Estimated by a model fitted to DFT

{"compound": "RuB₂(100)/RbLuSe₂(101̄1)", "method": "ML-r2SCAN+rVV10", "remark": "this method failed a lab check: work of separation", "interfacial work of separation [J m⁻²]": 0.7}
{"compound": "PdHg(111)/Bi₄Te₃(101̄4)", "method": "ML-r2SCAN+rVV10", "remark": "this method failed a lab check: work of separation", "interfacial work of separation [J m⁻²]": 1.6}
{"compound": "P42/mnm IrO2(100) on Ia-3 Gd2O3(110)", "method": "ML-r2SCAN+rVV10", "remark": "this method failed a lab check: work of separation", "interfacial work of separation [J m⁻²]": 2.6}
{"compound": "TiB₂(0001)/V₂AlC(0001)", "method": "ML-r2SCAN+rVV10", "interfacial work of separation [J m⁻²]": 8.6}
{"compound": "Fd-3m ScNi2(100) on Pm-3m LaSn3(111)", "method": "ML-r2SCAN+rVV10", "interfacial work of separation [J m⁻²]": 2.5}
{"compound": "Ta₂C(0001)/La₄Ti₃O₁₂(0001)", "method": "ML-r2SCAN+rVV10", "remark": "this method failed a lab check: work of separation", "interfacial work of separation [J m⁻²]": 1.8}
{"compound": "Mo₅Si₃(110)/MgAu(110)", "method": "ML-r2SCAN+rVV10", "interfacial work of separation [J m⁻²]": 2.6}
{"compound": "Ta₂Se₃(101̄)/triclinic HfZrO₄(101) [baddeleyite (-101)]", "method": "ML-r2SCAN+rVV10", "remark": "this method failed a lab check: work of separation", "interfacial work of separation [J m⁻²]": 0.7}
{"compound": "HfTe₃(001)/ZnSe(100)", "method": "ML-r2SCAN+rVV10", "remark": "this method failed a lab check: work of separation", "interfacial work of separation [J m⁻²]": 0.4}
{"compound": "LaTe(100)/TmTl(100)", "method": "ML-r2SCAN+rVV10", "interfacial work of separation [J m⁻²]": 1.4}
{"compound": "HoHg(110)/Zr₅Te₆(112̄0)", "method": "ML-r2SCAN+rVV10", "interfacial work of separation [J m⁻²]": 1.7}
{"compound": "BeTe(110)/Pb₂ZrTiO₆(100) [perovskite (110)]", "method": "ML-r2SCAN+rVV10", "interfacial work of separation [J m⁻²]": 1.6}
{"compound": "Cmcm TaB(001) on Pm-3m TbZn(111)", "method": "ML-r2SCAN+rVV10", "interfacial work of separation [J m⁻²]": 3.4}
{"compound": "ScNi₂(100)/ZrGeO₄(001)", "method": "ML-r2SCAN+rVV10", "remark": "this method failed a lab check: work of separation", "interfacial work of separation [J m⁻²]": 2.9}
{"compound": "I-42d AgAlS2(101) on I4/m Ga2Te5(121)", "method": "ML-r2SCAN+rVV10", "interfacial work of separation [J m⁻²]": 0.6}
{"compound": "NbGa₃(101)/Y₄C₅(100)", "method": "ML-r2SCAN+rVV10", "interfacial work of separation [J m⁻²]": 1.8}
{"compound": "tetragonal MoO₂(100)/MoN(112̄0)", "method": "ML-r2SCAN+rVV10", "interfacial work of separation [J m⁻²]": 2.6}
{"compound": "P63/mmc Tc(0001) on R-3m NaInSe2(11-20)", "method": "ML-r2SCAN+rVV10", "remark": "this method failed a lab check: work of separation", "interfacial work of separation [J m⁻²]": 2}
{"compound": "RbHoSe₂(101̄4)/KHoS₂(101̄1)", "method": "ML-r2SCAN+rVV10", "interfacial work of separation [J m⁻²]": 0.4}
{"compound": "P4/mmm CuAu(110) on I41/amd YVO4(110)", "method": "ML-r2SCAN+rVV10", "remark": "this method failed a lab check: work of separation", "interfacial work of separation [J m⁻²]": 0.8}
{"compound": "Fm-3m ThGe(100) on P3121 Te(10-10)", "method": "ML-r2SCAN+rVV10", "remark": "this method failed a lab check: work of separation", "interfacial work of separation [J m⁻²]": 1.1}
{"compound": "orthorhombic BiVO₄(001)/Ca₂GeO₄(010)", "method": "ML-r2SCAN+rVV10", "interfacial work of separation [J m⁻²]": 1.4}
{"compound": "SrSnO₃(010)/NdOCl(001)", "method": "ML-r2SCAN+rVV10", "interfacial work of separation [J m⁻²]": 0.7}
{"compound": "HfMo₂(100)/SiS₂(010)", "method": "ML-r2SCAN+rVV10", "remark": "this method failed a lab check: work of separation", "interfacial work of separation [J m⁻²]": 2.9}